Estimated by a model fitted to DFT

Task: estimate the ML-estimated HSE06 result for W migration by the interstitial mechanism in SiC in P63mc (4H, charge +1).
Answer: rate-limiting migration barrier 2.5 eV

Task: estimate the ML-HSE06 result for the nearest-neighbour pair of one Li atom in an interstitial position and interstitial F in monoclinic HfO2 (remark: shallow levels aren't counted).
Answer: 0/-2 level relative to the VBM 5.68 eV

Q: What does surrogate HSE06 give for a B atom occupying a Ga site beside a B_Ga substitution in wurtzite GaN?
A: The binding energy at E_F = mid-gap is -0.05 eV.